Formula, Theory, Remark, Formation energy per atom [eV per atom]
amorphous Ti39Te29Ag32, ML-r2SCAN+rVV10, a learned potential made the glass, -0.17
amorphous S0.87Ge0.13, ML-r2SCAN+rVV10, a learned potential made the glass, -0.05
amorphous B0.58Al0.24Y0.18Ox, ML-r2SCAN+rVV10, a learned potential made the glass, -2.97
amorphous Ti90Fe10 oxide, ML-r2SCAN+rVV10, a learned potential made the glass, -3.18
amorphous Al0.86Lu0.11Si0.03O1.52, ML-r2SCAN+rVV10, a learned potential made the glass, -3.28
amorphous Se0.42Ge0.31Te0.27, ML-r2SCAN+rVV10, a learned potential made the glass, -0.10
amorphous Hf56Zr44 oxynitride with 25% N, ML-r2SCAN+rVV10, a learned potential made the glass, -3.16
amorphous Sb0.49Se0.39Hf0.07S0.05, ML-r2SCAN+rVV10, a learned potential made the glass, -0.25
"amorphous Si-B (45 at.% B, balance Si, density 2.421 g/cm³)", ML-r2SCAN+rVV10, a learned potential made the glass, 0.29
amorphous Cr62Hf32Si6 oxide, ML-r2SCAN+rVV10, a learned potential made the glass, -2.66
amorphous aluminum boron oxynitride (Al0.54B0.46O1.286N0.143), ML-r2SCAN+rVV10, a learned potential made the glass, -2.69
amorphous Mg0.44Si0.39B0.11Zn0.06O1.45, ML-r2SCAN+rVV10, a learned potential made the glass, -2.87
amorphous Al67Zr22Hf7Y4 oxynitride with 22% N, ML-r2SCAN+rVV10, a learned potential made the glass, -2.92
amorphous In58Zn39Hf3 oxide, ML-r2SCAN+rVV10, a learned potential made the glass, -1.77
amorphous Si0.79Al0.15Y0.06O1.9, ML-r2SCAN+rVV10, a learned potential made the glass, -3.04
amorphous Zr0.54W0.17Cu0.15Si0.14, ML-DFT (r2SCAN), a learned potential made the glass, -0.12
amorphous Sn0.41In0.41Zr0.18O1.79, ML-r2SCAN+rVV10, a learned potential made the glass, -2.13
amorphous La80Y16Ba4 oxide, ML-r2SCAN+rVV10, a learned potential made the glass, -3.65
amorphous C0.5Ni0.3N0.13H0.07 (density 2.179 g/cm³), ML-r2SCAN+rVV10, a learned potential made the glass, 0.28
amorphous lanthanum magnesium boron oxynitride (La0.75Mg0.14B0.11O0.671N0.506), ML-r2SCAN+rVV10, a learned potential made the glass, -2.50
a-Hf0.65Si0.22Al0.13O1.935, ML-r2SCAN+rVV10, a learned potential made the glass, -3.48
amorphous As39Te55Se6, ML-r2SCAN+rVV10, a learned potential made the glass, 0.11
amorphous Y0.69Si0.18Zr0.13O1.66, ML-r2SCAN+rVV10, a learned potential made the glass, -3.69
amorphous Fe58B20W12Al10, ML-DFT (r2SCAN), a learned potential made the glass, 0.05